Approximate values from a learned model for materials that may not exist (not simulated directly).

PtGeSeSb2 in C2/m; ML-r²SCAN+rVV10; vibrational Helmholtz free energy at 200 K: -3 meV/atom